Machine-learning estimates, not calculations

{"compound": "silicon", "system": "Fe_i-Fe_i pair", "method": "ML-estimated HSE06", "remark": "shallow levels aren't counted", "ε(+2/+1) above the valence band maximum [eV]": 0.39}
{"compound": "quartz-type GeO2", "system": "nearest-neighbor pair of zirconium in place of one germanium atom and a C_O substitution", "method": "ML-HSE06", "remark": "shallow levels aren't counted", "transition level above valence band (+2/+1) [eV]": 2.35}
{"compound": "wurtzite GaN", "system": "Hf substituting for Ga paired with a vacancy on the Ga site", "method": "estimated HSE06", "remark": "shallow levels aren't counted", "transition level above valence band (-1/-2) [eV]": 1.83}
{"compound": "zircon, ZrSiO4", "system": "In on Si's site next to O on Zr's site", "method": "ML-HSE06", "remark": "shallow levels aren't counted", "thermodynamic +1/0 level above the valence band [eV]": 1.23}
{"compound": "monoclinic ZrO2", "system": "Mg_Zr-Nb_Zr pair", "method": "ML-HSE06", "remark": "shallow levels aren't counted", "transition level above valence band (+1/-1) [eV]": 1.17}
{"compound": "cubic Y2O3", "space_group": "Ia-3", "system": "F_O-S_O pair", "method": "surrogate HSE06", "remark": "shallow levels aren't counted", "location of ε(+3/+1) above the valence band edge [eV]": 1.46}
{"compound": "β-Ga2O3", "space_group": "C2/m", "system": "Ta at a site normally held by Ga directly beside a vacancy left by a missing Ga atom", "method": "ML-HSE06", "remark": "shallow levels aren't counted", "ε(+1/0) referenced to the valence band edge [eV]": 1.34}
{"compound": "hafnon, HfSiO4", "system": "complex of one Mg atom in place of a host Hf atom and the Sn-on-Hf substitution at nearest-neighbour separation", "method": "ML-HSE06", "remark": "shallow levels aren't counted", "ε(-2/-4) referenced to the valence band edge [eV]": 5.8}
{"compound": "3C-SiC", "system": "complex of a V_Si vacancy and interstitial Fe", "method": "surrogate HSE06", "remark": "shallow levels aren't counted", "position of the 0/-1 level above the VBM [eV]": 2.05}
{"compound": "orthorhombic Si2N2O", "system": "complex of an interstitial H atom and Na at a site normally held by Si at nearest-neighbour separation", "method": "ML-predicted HSE06", "remark": "shallow levels aren't counted", "transition level for 0/-1 relative to the VBM [eV]": 1.77}
{"compound": "polar orthorhombic HfO2", "system": "interstitial C next to interstitial H", "method": "surrogate HSE06", "remark": "shallow levels aren't counted", "+1/-1 thermodynamic level (from VBM) [eV]": 3.37}
{"compound": "β-Si3N4", "system": "Re on the Si sublattice directly beside a single Re atom replacing Si", "method": "ML-HSE06", "remark": "shallow levels aren't counted", "transition level above valence band (-1/-2) [eV]": 4.56}
{"compound": "cubic Sc2O3", "space_group": "Ia-3", "system": "nearest-neighbour pair of Zr substituting for Sc and a single N interstitial", "method": "estimated HSE06", "remark": "shallow levels aren't counted", "transition level above valence band (+2/0) [eV]": 2.22}
{"compound": "quartz (SiO2)", "space_group": "P3221", "system": "Ba_Si-F_O complex", "method": "ML-estimated HSE06", "remark": "shallow levels aren't counted", "transition level above valence band (0/-1) [eV]": 2.29}
{"compound": "wurtzite AlN", "system": "Cl on N's site next to Hf on Al's site", "method": "ML-HSE06", "remark": "shallow levels aren't counted", "thermodynamic +1/0 level above the valence band [eV]": 4.98}
{"compound": "CuAu-I ordered InGaAs2", "space_group": "P-4m2", "system": "P_Ga-V_In pair, an ordered alloy", "method": "ML-HSE06", "remark": "shallow levels aren't counted", "transition level above valence band (0/-1) [eV]": 0.49}
{"compound": "HfZrO4", "space_group": "Pc", "system": "one O atom in an interstitial position with the Zr vacancy as its nearest neighbour, an ordered alloy", "method": "surrogate HSE06", "remark": "shallow levels aren't counted", "-4/-6 charge-state transition energy above the VBM [eV]": 3.02}
{"compound": "h-BN", "system": "B_N-Zn_B complex", "method": "surrogate HSE06", "remark": "shallow levels aren't counted", "ε(+3/+2) − E_V [eV]": 0.52}
{"compound": "hexagonal La2O3", "system": "Mo_La-Ni_La pair", "method": "ML-HSE06", "remark": "shallow levels aren't counted", "transition level above valence band (-5/-6) [eV]": 5.2}
{"compound": "rutile TiO2", "system": "vacancy of O next to interstitial Li", "method": "surrogate HSE06", "remark": "shallow levels aren't counted", "+3/+1 thermodynamic level (from VBM) [eV]": 3.03}
{"compound": "rock-salt MgO", "system": "Be on the Mg site beside an As_Mg substitution", "method": "ML-estimated HSE06", "remark": "shallow levels aren't counted", "transition level for +3/+2 relative to the VBM [eV]": 2.19}
{"compound": "alpha-Al2O3", "system": "single Re atom replacing Al and an interstitial Cl atom on neighbouring sites", "method": "ML-predicted HSE06", "remark": "shallow levels aren't counted", "position of the +3/+2 level above the VBM [eV]": 1.94}
{"compound": "Ge-I", "system": "O_Ge substitutional defect directly beside the B-on-Ge substitution", "method": "ML-HSE06", "remark": "shallow levels aren't counted", "ε(0/-1) referenced to the valence band edge [eV]": 0.59}
{"compound": "bulk 2H-WSe2", "system": "Mo on W's site next to interstitial W", "method": "estimated HSE06", "remark": "shallow levels aren't counted", "+2/+1 level relative to the VBM [eV]": 0.78}